# Learned estimates of DFT results for possibly hypothetical materials

With ML-GW (G₀W₀@HSE06), we obtain for W₂PbAg₄Ca₂O₁₂ (No. 55) a predicted Eg of 2.57 eV.

Calculations on K₂Se₂O₇ (No. 15) with ML-HSE yield a predicted Eg of 5.42 eV.

With ML-HSE, we obtain for PdLaGeO (No. 129) a predicted Eg of 0.00 eV.

Calculations on Cu₂SmLaO₄ (No. 166) with ML-HSE (remark: 4f levels left out) yield a predicted Eg of 3.85 eV.

With ML-HSE, we obtain for PtCo₃ (No. 44) a predicted Eg of 0.00 eV.

Calculations on Hf₇Al₁₆PO₃₉N (No. 1) with ML-HSE yield a predicted Eg of 5.02 eV.

Calculations on EuSrI₄ (No. 10) with ML-HSE yield a predicted Eg of 3.19 eV.

With ML-HSE, we obtain for Os₄Sc₄NO₂F₂₇ (No. 6) a predicted Eg of 2.03 eV.

With ML-HSE, we obtain for NpK₂I₄Cl₂ (No. 12) a predicted Eg of 2.32 eV.

Calculations on Cd₁₃Li₆O₁₆ (No. 218) with ML-DD-r2SCANH with spin-orbit coupling yield a predicted Eg of 2.09 eV.

Calculations on HfO₄C (No. 187) with ML-QSGW yield a predicted Eg of 8.23 eV.

Calculations on AlNaP (No. 12) with ML-HSE yield a predicted Eg of 1.19 eV.

With ML-HSE, we obtain for Ag₂BaO₂ (No. 141) a predicted Eg of 3.09 eV.

With ML-HSE, we obtain for MgRaSiP₄H₂O₁₅ (No. 2) a predicted Eg of 7.55 eV.

Calculations on C₇H₅CdN₃O₂ (No. 14) with ML-HSE yield a predicted Eg of 4.04 eV.

Calculations on Rb₄Ta₂O₂F₁₀ (No. 71) with ML-HSE yield a predicted Eg of 6.76 eV.

Calculations on Cu₃O₆S (No. 4) with ML-HSE yield a predicted Eg of 3.10 eV.

Calculations on K₃SbSeS₃ (No. 161) with ML-HSE yield a predicted Eg of 3.07 eV.

With ML-HSE, we obtain for VAg₂LiO₄ (No. 82) a predicted Eg of 2.93 eV.

Calculations on Cr₂SrSe₃ (No. 63) with ML-HSE yield a predicted Eg of 0.35 eV.

With ML-HSE, we obtain for PuY₃Cs₃O₈ (No. 166) a predicted Eg of 3.08 eV.

Calculations on KH₂PO₄ (monobasic potassium phosphate) (No. 2) with ML-HSE yield a predicted Eg of 7.29 eV.

Calculations on Pb₄Mg₄Se₇S (No. 12) with ML-HSE yield a predicted Eg of 1.29 eV.

With ML-HSE, we obtain for CrSnBr₃ (No. 148) a predicted Eg of 1.09 eV.